Estimates, from a fitted model

# ML-estimated thermal conductivity [W m⁻¹ K⁻¹]; ML-estimated Young modulus [GPa]; ML-estimated average atomic volume [Å³/atom]; ML-estimated enthalpy of formation ΔH_f [eV/atom]; ML-estimated polycrystalline shear modulus [GPa]
MnMg<sub>3</sub>F<sub>10</sub> | 3.53 111 11.80 -3.39 45.5
SrFPbSbS3 | 0.72 50 23.8 -1.44 20.4
MgGe2Al2Pd2S10 | 2.15 51 21.7 -0.87 20.0
K1.9Tl0.1HgSnTe4 | 0.446 22.5 33.9 -0.62 9.0
TmCeCd3SbAs3 | 1.28 77 25.1 -0.76 30.1
InP<sub>0.75</sub>As<sub>0.25</sub> | 17.5 82 25.9 -0.35 32.7
O<sub>3</sub>Ti<sub>0.38</sub>Sc<sub>0.62</sub> (space group I4/mmm) | 3.70 131 12.10 -2.45 49.8
RbPO<sub>2</sub> | 1.74 30.7 18.64 -2.19 12.1
AgBiTe<sub>0.25</sub>Se<sub>0.75</sub>O | 0.491 67 19.63 -0.66 26.9
SnTe<sub>5</sub> | 4.67 33.0 33.4 -0.12 12.4
AlBaSi<sub>2</sub>P<sub>3</sub>O<sub>6</sub> | 2.46 82 17.29 -2.46 33.1
CsNi2Te3 | 4.53 28.3 30.0 -0.49 10.8
Ca3HfSb5 | 6.6 70 27.4 -0.89 28.3
AsAuSe | 1.56 49.4 22.6 -0.07 18.7
TbCoSb | 2.17 129 20.5 -0.76 50
K<sub>3</sub>AsS<sub>4</sub> (space group Pmn2<sub>1</sub>) | 1.17 17.2 28.2 -1.04 6.8
IrCuOSe | 3.61 85 14.81 -0.47 32.8
Li5MnO4 | 4.00 152 8.98 -2.09 61
AgScSeO | 1.48 89 16.48 -1.98 33.7
W<sub>2</sub>Sn<sub>2</sub>Gd<sub>3</sub>Br<sub>3</sub>O<sub>11</sub> | 1.44 79 17.02 -2.52 31.3
Ga2Fe | 3.23 160 13.72 -0.16 63
Sr<sub>2</sub>MnS<sub>6</sub>H<sub>6</sub> | 1.41 38.9 16.98 -0.93 15.4
KNdTi2O6 | 2.39 224 12.16 -3.33 91
ScIBrCl<sub>3</sub> | 0.92 16.7 31.3 -1.49 6.4